Estimates, from a fitted model

Each compound, then its ML-estimated highest phonon frequency [wavenumbers]
ytterbium tin sulfide (Yb₂Sn₂S₇) is 350
GdCr₃(AlO₃)₄ is 800
Fe(IO₃)₂ is 860
sodium palladium nitride (Na₂PdN₂) is 850
SnPtO4 is 780
RbAl₂TeCN₃ is 2000
Nb3P is 410
P2₁/m Se₃O is 600
Zr₃Si₃WO₁₅ is 1100
hafnium chromium oxide (HfCr₂O₁₀) is 1100
B₁₀Cs is 1200
neodymium cobalt arsenide (NdCoAs₂) is 250
La₂NiO₅Sr is 740
Al₂As₃H₃O₉ is 1800
O₅F₄ is 1400
Cs2As3 is 280